Q: What does an ML model of the study of adsorption in HSE06+D4 (starting from r2SCAN's structures) give for the (010) face of orthorhombic BeAlAsSe in Pmn21?
A: The ΔE_ads of O (HSE06-D4) is 0.90 eV.

Q: What does an ML model of the study of adsorption in HSE06 (starting from r2SCAN's structures) give for the (110) surface of PbBi2NiO6 in P21/c?
A: The HSE06 adsorption energy of H is -1.46 eV.

Q: What does an ML model of the study of adsorption in HSE06+D4 (starting from r2SCAN's structures) give for the (11-3) face of monoclinic yttrium nickel phosphide YNi3P2 in C2/m?
A: The ΔE_ads of H (HSE06-D4) is -0.81 eV.

Task: estimate the ML model of the study of adsorption in HSE06 (starting from r2SCAN's structures) result for the (105) face of tetragonal intermetallic MgMn2Ga in I4/mmm.
Answer: HSE06 adsorption energy of H -0.59 eV

Task: estimate the ML-RPBE result for the (10-14) face of rhombohedral nickel tin arsenide Ni4Sn7As6 in R-3.
Answer: Ead of H using RPBE 0.15 eV

Task: estimate the ML-DFT (r2SCAN) result for the (001) surface of MgTe3 in P21/m.
Answer: ΔE_O* (r2SCAN) 1.43 eV

Q: What does an ML model of the study of adsorption in HSE06+D4 (starting from r2SCAN's structures) give for the (201) face of orthorhombic Co26Sb8N9 in Amm2?
A: The ΔE_ads of Cl (HSE06-D4) is -1.23 eV.

Task: estimate the ML-RPBE result for the (010) face of triclinic Mg2SnP8Ru2 in P-1.
Answer: Ead of S using RPBE -0.86 eV

Task: estimate the ML model of the study of adsorption in HSE06+D4 (starting from r2SCAN's structures) result for the (301) face of tetragonal intermetallic Ir5Pt4 in I4/mmm.
Answer: ΔE_ads of H (HSE06-D4) -0.81 eV

Task: estimate the ML model of the study of adsorption in HSE06 (starting from r2SCAN's structures) result for the (31-1) face of monoclinic yttrium zirconium nitride Y2Zr2N3 in C2/m.
Answer: HSE06 adsorption energy of H -1.07 eV

Task: estimate the ML-RPBE result for the (001) surface of TaSe in I4/mmm.
Answer: Ead of N using RPBE 1.29 eV

Task: estimate the ML model of the study of adsorption in HSE06 (starting from r2SCAN+rVV10's structures) result for the (100) face of monoclinic Sn3O2F2 in C2/c.
Answer: HSE06 adsorption energy of H 1.10 eV

Q: What does an ML model of the study of adsorption in HSE06 (starting from r2SCAN's structures) give for the (001) face of tetragonal Ta3Nb2GaFeCo in P-4m2?
A: The HSE06 adsorption energy of H is -1.02 eV.

Task: estimate the ML-DFT (r2SCAN) result for the (10-11) face of trigonal intermetallic YInSn in P3m1.
Answer: ΔE_H* (r2SCAN) -0.19 eV

Q: What does ML-RPBE give for the (331) face of cubic intermetallic FrCuBi in F-43m?
A: The Ead of N using RPBE is 1.37 eV.

Task: estimate the ML-RPBE result for the (20-1) face of monoclinic intermetallic Ca2CuIn3 in Cm.
Answer: Ead of Cl using RPBE -2.11 eV

Q: What does ML-RPBE give for the (010) face of orthorhombic hafnium selenide Hf2Se in Cmcm?
A: The Ead of H using RPBE is -0.76 eV.

Q: What does an ML model of the study of adsorption in HSE06+D4 (starting from r2SCAN+rVV10's structures) give for the (111) face of cubic GaSn5Sb3Au6 in F-43m?
A: The ΔE_ads of O (HSE06-D4) is 0.85 eV.

Task: estimate the ML-DFT (r2SCAN) result for the (411) face of tetragonal intermetallic ScCo8 in I4/mmm.
Answer: ΔE_N* (r2SCAN) -1.45 eV

Q: What does ML-RPBE give for the (114) face of tetragonal intermetallic Mn5Zn2Al in I4/mmm?
A: The Ead of N using RPBE is -0.92 eV.

Task: estimate the ML-DFT (r2SCAN) result for the (001) face of orthorhombic aluminum palladium germanide AlPd2Ge6 in Pbca.
Answer: ΔE_F* (r2SCAN) -1.07 eV

Q: What does ML-RPBE give for the (010) surface of HoAlB4 in Pbam?
A: The Ead of S using RPBE is -2.55 eV.

Task: estimate the ML-BEEF-vdW, on RPBE's structures result for the (010) surface of Zr5Si6 in Cmmm.
Answer: H adsorption energy (BEEF-vdW) -0.12 eV

Q: What does an ML model of the study of adsorption in HSE06+D4 (starting from r2SCAN's structures) give for the (010) face of orthorhombic gold ruthenium arsenide AuRuAs in Ima2?
A: The ΔE_ads of H (HSE06-D4) is -0.46 eV.

Q: What does an ML model of the study of adsorption in HSE06+D4 (starting from r2SCAN's structures) give for the (110) face of orthorhombic intermetallic ScCu6Al6 in Immm?
A: The HSE06-D4 adsorption energy of OH is -1.63 eV.

Task: estimate the ML-RPBE result for the (010) face of monoclinic CoSGe2 in C2/m.
Answer: Ead of H using RPBE 0.00 eV

Q: What does ML-DFT (r2SCAN) give for the (010) face of orthorhombic SrCa2GeCl2 in F222?
A: The NH2 adsorption energy (r2SCAN) is -0.80 eV.

Task: estimate the ML model of the study of adsorption in HSE06+D4 (starting from r2SCAN+rVV10's structures) result for the (321) face of cubic intermetallic Ta2Ga3Ni3 in Fm-3.
Answer: ΔE_ads of C (HSE06-D4) 1.52 eV

Q: What does ML-DFT (r2SCAN) give for the (0001) face of trigonal barium iron oxide BaFeO2 in P3121?
A: The ΔE_F* (r2SCAN) is -2.32 eV.

Task: estimate the ML-DFT (r2SCAN) result for the (021) face of orthorhombic intermetallic Sc4Al3Sn in Pmm2.
Answer: ΔE_F* (r2SCAN) -2.74 eV

Q: What does ML-RPBE give for the (210) face of orthorhombic tantalum copper germanide TaCuGe in Pnma?
A: The Ead of Cl using RPBE is -1.40 eV.

Q: What does ML-RPBE give for the (210) face of orthorhombic intermetallic Ca2In in Pnma?
A: The Ead of H using RPBE is -0.64 eV.